Estimates, from a fitted model

Columns: ML-estimated band gap [eV]; ML-estimated highest zone-center phonon frequency [cm-1]; ML-estimated formation enthalpy per atom [eV/atom]; ML-estimated static dielectric constant
NaCl0.7Br0.3: 7.6 184 -2.05 6.0
K2NaI3O9: 4.3 780 -1.02 7.3
KS1.95BSe0.05: 3.2 1022 -1.00 6.6
NbGaBa2O6 [I4/m]: 3.7 773 -3.02 26.8
Sb2S2.4Te0.6: 1.2 294 -0.24 114
Ba2.76Eu0.24Dy2P4Se16: 2.1 439 -1.16 11.6
Cu0.75Cd0.25Cl2: 2.4 344 -0.90 6.1
AgZn3PS6: 2.9 549 -0.66 9.2
Cs3Sb1.8Bi0.2Cl9: 2.9 310 -1.59 11.7
K0.95Rb0.05NaMnSi4O10: 4.9 1169 -2.88 6.5
CoY2SrO5: 2.3 724 -3.13 18.5
CuInClO2: 2.3 699 -1.32 9.0
Ag2Zn0.43Cd0.57SnTe4 [I-4]: 0.74 190 -0.24 12.1
CrF2.94Cl0.06: 3.9 638 -2.94 5.8
Ba2ZnBr2O2: 3.8 467 -2.54 11.9
Tl3MnAs3S8: 1.8 387 -0.37 21.0
Ca3GeI2O4: 4.6 773 -2.58 8.4
Mo2K2S2O11: 3.4 1139 -1.84 8.6
Dy2ScSbO7: 4.7 810 -3.30 22.0
Ga1.73Sb0.27Se0.15: 0.73 233 -0.13 23.8
As0.75Sb0.25F3: 5.4 679 -2.20 9.8
KPrSe1.8S0.2O8: 4.8 963 -1.86 10.3
Sn3NaRb3Te8: 1.1 215 -0.65 11.5
Rb0.4Cs0.6I: 5.7 78.2 -1.77 5.8
SbTeBr [P63mc]: 1.0 182 -0.34 56
K2TiP4WO16: 3.2 1251 -2.58 11.0
RbSbS2O8: 4.6 1198 -1.67 11.9
Mg2RbBCl2O3 [R32]: 7.3 1265 -2.66 4.37
SiH2PdO4: 2.7 2491 -1.73 5.5
EuCu2GeTe4 [I222]: 1.1 219 -0.58 14.8
NiBr2O6: 3.9 911 -0.25 5.9
Ba5As0.2P3.8: 1.0 311 -1.23 22.0